Machine-learning estimates, not calculations

ML-estimated r2SCAN gives the 0 state of diffusing W interstitials in ZrO2 (P42/nmc) (tetragonal) a migration barrier of 1.84 eV. ML-predicted r2SCAN gives diffusion of interstitial vanadium in 3C-carborundum (No. 216) (q = 0) a migration barrier of 2.58 eV. ML-r2SCAN predicts that interstitially diffusing Pd in charge state 0 in TiO2 (anatase) has a migration energy of 0.81 eV. surrogate HSE06 predicts that migration of interstitial sulfur in CaF2 (Fm-3m) (fluorite-type, charge 0) has a migration barrier of 0.71 eV.